# Approximate values from a learned model for materials that may not exist (not calculations)

ML-r2SCAN with HSE06 band edges gives a native nitrogen interstitial in Al4N3P [C2/c, monoclinic] (remark: further charges may be stable) a trap level E_t − E_v (0/-) of 1.73 eV.
ML-r²SCAN gives the (112) Ca3Mg2CdZn3Sb6 surface [Pnma, orthorhombic] an ionization potential (IP) of 4.18 eV.
ML-r2SCAN+rVV10 gives the (100) surface of LaInTeS2 [Pnma] a surface energy σ of 0.60 J/m².
ML-r²SCAN predicts that Y3Co/Al2O3 (remark: a learned potential made the glass) has an ideal work of separation with unrelaxed surfaces of 3.55 J/m².
ML-r²SCAN gives Zn3IrPd12 [P4/mmm, tetragonal] an E_f of -0.20 eV per atom.
an ML model of a dielectric-dependent hybrid with spin–orbit coupling predicts that the junction between YAl0.5Sc0.5O3 and KNbO3 on a (001) YAl0.5Sc0.5O3 substrate (remark: this method failed a lab check) has a conduction band step from YAl0.5Sc0.5O3 to KNbO3 of -3.74 eV.
ML-r2SCAN with HSE06's shift gives amorphous Nb0.76Al0.24O2.26 (remark: a learned potential made the glass; this method failed a lab check) a predicted E_Tauc of 4.26 eV.
ML-r2SCAN+rVV10 with HSE06 band edges predicts that a lanthanum atom occupying a strontium lattice site in SrIn2Se4 [Fddd, orthorhombic] (at the chemical potential limit most favorable to the defect) (remark: further charges may be stable) has an E_form (E_F at midgap) of -0.18 eV.
ML-r²SCAN gives a dilute Sn solute in face-centered cubic magnesium an impurity solution energy relative to its pure element of -0.36 eV.
ML-HSE predicts that Mn2ZnNiO6 [P21/c, monoclinic] has a predicted E_gap of 2.83 eV.
ML-r2SCAN+rVV10 predicts that the (01-11) Y2Rh surface [P-3m1, trigonal] has a WF of 3.21 eV.
ML-r²SCAN gives Pr5Rh3In8 [Pm-3m] (remark: 4f levels left out) a predicted E_gap of 0.00 eV.